Surrogate-model predictions

surrogate r2SCAN+rVV10 predicts that the orthorhombic perovskite-structured LaInO₃(001)/Sr(111) interface (remark: this method failed a lab check: a work of adhesion's change between two substrates) has a separation work of 2.33 J/m^2. surrogate r2SCAN+rVV10 predicts that an orthorhombic BaPd(010)/antifluorite Mg₂Si(110) junction (remark: this method failed a lab check: work of separation) has an ideal work of separation (W_sep) of 0.97 J/m^2. surrogate r2SCAN+rVV10 predicts that a tetragonal TaTe₄(110)/B2 TbMg(110) junction has an ideal work of separation (W_sep) of 1.73 J/m^2. surrogate r2SCAN+rVV10 gives Fm-3m NdS(100) on P63/mmc Zr2InN(0001) an ideal work of separation (W_sep) of 1.94 J/m^2.